Estimated by a model fitted to DFT

{"formula": "polar orthorhombic HfO2", "case": "beryllium substituting for hafnium next to an extra, interstitial hydrogen atom", "xc": "surrogate HSE06", "energy released by the reaction Be_Hf(-2) + H_i(+1) → Be_Hf–H_i(-1) [eV]": 1.44}
{"formula": "wurtzite GaN", "sg": "P63mc", "case": "complex of an extra, interstitial Co atom and a Ga interstitial", "xc": "ML-estimated HSE06", "pair binding energy at total charge +5 [eV]": -1.94}